## BiAl0.75Y0.25O3/SrSnO3 on KNb0.5Sb0.5O3(001)
an ML model of a dielectric-dependent hybrid with spin–orbit coupling results
remark: this method failed a lab check
Ec(SrSnO₃) - Ec(BiAl₀.₇₅Y₀.₂₅O₃): 0.03 eV

## interface of BaTiO₃ with LaScO₃, (001) orientation, at the in-plane lattice constant of SrHfO₃
an ML model of a dielectric-dependent hybrid with spin–orbit coupling results
remark: this method failed a lab check
Ec(LaScO₃) - Ec(BaTiO₃): 2.73 eV

## interface of Pb₀.₅Ca₀.₅TiO₃ with Sr₀.₅Ba₀.₅TiO₃, (001) orientation, at the in-plane lattice constant of KTaO₃
an ML model of a dielectric-dependent hybrid with spin–orbit coupling results
remark: this method failed a lab check
Ec(Ba₀.₅Sr₀.₅TiO₃) - Ec(Ca₀.₅Pb₀.₅TiO₃): -0.09 eV

## interface of LaYO₃ with BiY₀.₅In₀.₅O₃, (001) orientation, at the in-plane lattice constant of KTaO₃
an ML model of a dielectric-dependent hybrid with spin–orbit coupling results
remark: this method failed a lab check
Ec(BiIn₀.₅Y₀.₅O₃) - Ec(LaYO₃): -2.30 eV

## interface of β-In₀.₅Al₁.₅O₃ with β-Ga₀.₇₅Al₁.₂₅O₃, (001) orientation, at the in-plane lattice constant of β-Ga₂O₃
an ML model of a dielectric-dependent hybrid with spin–orbit coupling results
remark: this method failed a lab check
Ec(β-Al₁.₂₅Ga₀.₇₅O₃) - Ec(β-Al₁.₅In₀.₅O₃): 0.27 eV

## interface of β-Ga₁.₇₅In₀.₂₅O₃ with β-AlGa₀.₇₅In₀.₂₅O₃, (−201) orientation, at the in-plane lattice constant of β-Ga₂O₃
an ML model of a dielectric-dependent hybrid with spin–orbit coupling results
remark: this method failed a lab check
Ec(β-AlIn₀.₂₅Ga₀.₇₅O₃) - Ec(β-In₀.₂₅Ga₁.₇₅O₃): 0.66 eV

## interface of LaScO₃ with NaSbO₃, (001) orientation, at the in-plane lattice constant of La₀.₅Bi₀.₅ScO₃
an ML model of a dielectric-dependent hybrid with spin–orbit coupling results
remark: this method failed a lab check
Ec(NaSbO₃) - Ec(LaScO₃): -3.91 eV

## interface of BaTiO₃ with LaSc₀.₅Ga₀.₅O₃, (001) orientation, at the in-plane lattice constant of NdScO₃
an ML model of a dielectric-dependent hybrid with spin–orbit coupling results
remark: this method failed a lab check
Ec(LaGa₀.₅Sc₀.₅O₃) - Ec(BaTiO₃): 3.05 eV